Estimated by a model fitted to DFT

hafnon (HfSiO₄), complex formed by a missing O atom and Nb on the Hf site | ML-predicted HSE06 (remark: shallow levels aren't counted) | ε(1+/3+) − E_v: 2.73 eV
rhombohedral perovskite LaAlO₃, complex formed by Sb on the La site and Nb on the La site | ML-estimated HSE06 (remark: shallow levels aren't counted) | ε(1+/2+) − E_v: 3.11 eV
rutile (TiO₂), complex formed by W on the Ti site and a Ti-on-O antisite | ML-HSE06 (remark: shallow levels aren't counted) | ε(3+/4+) − E_v: 2.46 eV
2H-MoS₂ [P6₃/mmc, hexagonal], complex formed by Zr on the Mo site and Mg on the Mo site | ML-estimated HSE06 (remark: shallow levels aren't counted) | ε(2−/1−) − E_v: 0.26 eV
h-BN [P63/mmc], Li on B's site next to interstitial Na | estimated HSE06 (remark: shallow levels aren't counted) | ε(0/1+) − E_v: 0.81 eV
cubic Sc2O3 [Ia-3], Ag on Sc's site next to Ge on Sc's site | ML-HSE06 (remark: shallow levels aren't counted) | ε(0/1+) − E_v: 1.26 eV
hexagonal GaN, complex formed by Cd on the Ga site and Ag on the Ga site | ML-predicted HSE06 (remark: shallow levels aren't counted) | ε(3−/2−) − E_v: 2.27 eV
tetragonal SrTiO₃, complex formed by a missing O atom and As on the Ti site | ML-HSE06 (remark: shallow levels aren't counted) | ε(1+/3+) − E_v: 2.79 eV